## Ir3SnP (space group Pm-3m)
ML-DFT-r2SCAN results
compression modulus: 236 GPa

## amorphous SbTeS (atomic ratio Sb:Te:S = 19:8:73)
ML-r²SCAN+D3 results
remark: a learned potential made the glass
estimated band gap E_g excluding band-tail states: 1.3 eV